Estimates, from a fitted model

# ML-estimated dielectric constant
HfMgO₃ 16
MnSiO₄ 8
Nd2MnCdO6 21
CsGePS₅ 8
LiInSe2O6 9
SrFe2B2O7 12
cubic La₂FeO₄ (Fd-3m) 24
Ge2Hg6O7 (C2/m) 11